Every entry in this file is a machine-learned estimate of what the listed functional would return, not a calculated or measured result. Some random noise has been added.

With ML-r2SCAN+rVV10, the relaxed separation work for the interface between Cu(001) and baddeleyite-type HfO2(-111) containing 11.5 atoms of Cl per square nanometre (remark: this method failed a lab check: a work of adhesion's change between two substrates) is 0.9 J/m².
The entry for the interface between Cu(111) and MoB2(10-14) (rhombohedral MoB2 structure) containing 7.1 atoms of N per square nanometre (remark: not checked against measurements) records the ML-r2SCAN relaxed work of separation (cost per unit area of detaching the film, with the impurity on the more favourable face) as 1.69 J/m2.
With ML-r2SCAN+rVV10, the work of separation for the Sn(100)/Ta-ended ε-Fe2N-type Ta2N(0001) stack with S at a dose of 1.3e15 cm^-2 between the layers (remark: this method has passed no lab check, and failed one on pairs that react) is 0.78 J/m2.
In this work, the relaxed work of separation (impurity left on the energetically preferred surface) for a film of Ta(110) on baddeleyite-type HfO2(-111) with B at a coverage of 2/3 ML at the interface (remark: this method failed a lab check: a work of adhesion's change between two substrates) at the ML-r2SCAN+rVV10 level is about 1.5 J/m².
For In(101) on Nb-ended 211 MAX-type Nb2AlC(0001) with an amount of O equivalent to 1/4 ML where the two meet (remark: not checked against measurements), we find the ML-r2SCAN relaxed work of separation to be about 1.9 J/m².
For the Pb(001)/Si-ended Mo3Si(110) (A15 structure) interface after the addition of Cl impurities at 3.0e14 cm⁻² (remark: this method has passed no lab check, and failed one on pairs that react), we find the ML-r2SCAN+rVV10 relaxed work of separation (impurity left on the energetically preferred surface) to be 0.8 J/m².
For a layer of Pd(111) on a substrate of ZnO(11-20) (wurtzite structure) with 1.3e15 C atoms per square centimetre sandwiched between them (remark: not checked against measurements), the work of separation after relaxation at the ML-r2SCAN level of theory is 0.6 J/m².
The relaxed work of separation (impurity left on the energetically preferred surface) for an interface holding O at 0.62 monolayer coverage between Sb(0001) and KMgF3(110) (cubic perovskite structure) (remark: not checked against measurements), according to ML-r2SCAN, is about 0.3 J/m2.
For reference, the ML-r2SCAN+rVV10 relaxed work of separation for an overlayer of Tl(0001) on NbB(111) (CrB structure) with H at a dose of 1.1e15 cm^-2 at the buried interface (remark: this method has passed no lab check, and failed one on pairs that react) is 1.2 J/m².
Based on ML-r2SCAN+rVV10, the interfacial work of separation (both surfaces relaxed, impurity retained by the one that binds it more strongly) for Bi(0001) on Ti-ended Ti2AlN(0001) (211 MAX structure) with B at 6.5 atoms per nm² between them (remark: this method has passed no lab check, and failed one on pairs that react) is estimated at 1.5 J/m2.
ML-r2SCAN+rVV10 work of separation (relaxed, with the impurity staying on whichever surface gives the lower energy) for the interface between NiAl(110) and Li2O(110) (antifluorite structure) containing B at 9.1 atoms per nm² (remark: this method failed a lab check: a work of adhesion's change between two substrates): 1.9 J/m2.
Property: relaxed separation work; system: Sn(100) on rock salt-type SrO(110) with C at a coverage of 1.08 ML trapped beneath the film (remark: this method failed a lab check: a work of adhesion's change between two substrates); ML-r2SCAN+rVV10 value: 0.5 J/m2.
Evaluating the work of separation after relaxation for W(110)/AlF3(01-12) (rhombohedral trifluoride structure) with Cl impurities at 8.3e14 cm⁻² between film and substrate (remark: not checked against measurements) with ML-r2SCAN gives 0.2 J/m2.
The ML-r2SCAN+rVV10 prediction for the relaxed film-substrate work of separation of the CoAl(110)/MoB2(10-14) (rhombohedral MoB2 structure) stack with 7.1e14 atoms/cm² of N between the layers (remark: this method has passed no lab check, and failed one on pairs that react) is 2.9 J/m2.
Going by ML-r2SCAN, the relaxed work of adhesion for Ag(001) in contact with ZnO(10-10) (wurtzite structure) across an interface containing C at 7.0 atoms per nm² (remark: not checked against measurements) should be about 0.04 J/m².
The ML-r2SCAN+rVV10 data give the relaxed film-substrate work of separation for Ni(111) on ZrSiO4(101) (zircon structure) with 0.55 ML of O where the two meet (remark: this method failed a lab check: a work of adhesion's change between two substrates) as 0.9 J/m2.
The table lists the ML-r2SCAN+rVV10 relaxed adhesion energy (work per area to split the interface, minimized over which surface keeps the impurity) for the Au(111)-on-W2C(111) (ζ-Fe2N structure) interface carrying a sheet density of 1.2e15 Cl atoms per cm² (remark: this method has passed no lab check, and failed one on pairs that react) as about 0.40 J/m².
